Cs2Al2La2O7 (P21/c, monoclinic) — ML-estimated static relative permittivity: 13
material=Ca5Nb2Ta2O15, property=ML-estimated static dielectric constant, value=35
Rb6TlSn2Pt3Br17 datasheet
ML-estimated dielectric constant (typ.): 8.2
Near room temperature, the ML-estimated static permittivity of Ba0.99Y0.01F2.01 is 4.6.